Estimated by a model fitted to DFT

## PdSb2 (110) (Pa-3) deposited on Y2C (0001) (R-3m)
ML-estimated r2SCAN+rVV10 results
work of separation: 2.6 J/m2

## P63/mmc Zr(10-10) on P42/mnm RuIn3(001)
ML-estimated r2SCAN+rVV10 results
remark: this method failed a lab check: work of separation
work of separation: 2.9 J/m2

## R-3m PtCoO2(0001) on Pnma Ir3Si4(100)
ML-estimated r2SCAN+rVV10 results
work of separation: 5.7 J/m2

## Sr(001) on LiGaO2(100) (β-NaFeO2 structure)
ML-estimated r2SCAN+rVV10 results
remark: this method failed a lab check: a work of adhesion's change between two substrates
work of separation: 2.2 J/m2

## B13C2 (0001) (R-3m) deposited on SiO2 (10-10) (P3_221)
ML-estimated r2SCAN+rVV10 results
remark: this method failed a lab check: work of separation
work of separation: 3.9 J/m2

## GeO2 (0001) (quartz structure) covered by La (001)
ML-estimated r2SCAN+rVV10 results
remark: this method failed a lab check: a work of adhesion's change between two substrates
work of separation: 2.2 J/m2

## Hf5Al3N (10-10) (P6_3/mcm) deposited on GaN (11-20) (P6_3mc)
ML-estimated r2SCAN+rVV10 results
remark: this method failed a lab check: work of separation
work of separation: 2.6 J/m2

## HfH2 (112) (I4/mmm) deposited on Ir2Si (001) (Pnma)
ML-estimated r2SCAN+rVV10 results
work of separation: 3.5 J/m2

## Pm-3m TbMg(110) on Pm-3n Nb3Au(110)
ML-estimated r2SCAN+rVV10 results
work of separation: 3.1 J/m2

## CuAl (001) (C2/m) deposited on NbN (10-10) (P-6m2)
ML-estimated r2SCAN+rVV10 results
work of separation: 2.9 J/m2

## Mg (0001) (P6_3/mmc) deposited on BeTe (111)B (F-43m)
ML-estimated r2SCAN+rVV10 results
remark: this method failed a lab check: work of separation
work of separation: 0.6 J/m2

## ZrSe3 (001) (P2_1/m) deposited on CsF (100) (Fm-3m)
ML-estimated r2SCAN+rVV10 results
work of separation: 0.2 J/m2

## Ho (10-11) (P6_3/mmc) deposited on YbIn (110) (Pm-3m)
ML-estimated r2SCAN+rVV10 results
work of separation: 2.1 J/m2

## C2/c YNbO4(010) on Pcca BiGaO3(010)
ML-estimated r2SCAN+rVV10 results
work of separation: 0.3 J/m2

## YSe (100) (Fm-3m) deposited on AlGaN2 (010) (Pmc2_1) [wurtzite (10-10)]
ML-estimated r2SCAN+rVV10 results
remark: this method failed a lab check: work of separation
work of separation: 1.5 J/m2

## LuIr2 (100) (Fd-3m) deposited on SnO (001) (P4/nmm)
ML-estimated r2SCAN+rVV10 results
remark: this method failed a lab check: work of separation
work of separation: 1.9 J/m2

## Nb (111) (Im-3m) deposited on Si (110) (Fd-3m)
ML-estimated r2SCAN+rVV10 results
remark: this method failed a lab check: work of separation
work of separation: 4.4 J/m2

## V (110) (Im-3m) deposited on RuB2 (001) (Pmmn)
ML-estimated r2SCAN+rVV10 results
work of separation: 5 J/m2

## TiB2 (0001) (P6/mmm) deposited on YbIn (110) (Pm-3m)
ML-estimated r2SCAN+rVV10 results
work of separation: 3.5 J/m2

## P4/mbm Mo3B2(100) on R-3m Sb(0001)
ML-estimated r2SCAN+rVV10 results
work of separation: 2.5 J/m2

## Cr2AlC (0001) (P6_3/mmc) deposited on Zr9S2 (101) (I4_1/amd)
ML-estimated r2SCAN+rVV10 results
work of separation: 4 J/m2

## Fm-3m SrCl2(111) on P-3c1 Mg4Ta2O9(0001)
ML-estimated r2SCAN+rVV10 results
work of separation: 0.8 J/m2

## Ti3AlC (110) (Pm-3m) deposited on YIr2 (100) (Fd-3m)
ML-estimated r2SCAN+rVV10 results
work of separation: 4.5 J/m2

## P21/m Ir4Si5(001) on P4/mmm TlAlF4(001)
ML-estimated r2SCAN+rVV10 results
remark: this method failed a lab check: work of separation
work of separation: 0.4 J/m2